compound	space group	system	functional	result
tetragonal Ba2Ca2AlInNi2	#139	-	ML-r²SCAN	electrical resistivity at 300 K 72 μΩ·cm
hexagonal Ba3CeS2O9	#194	v_S[0], in the sulfur-rich limit	ML-r²SCAN	ΔEf 2.12 eV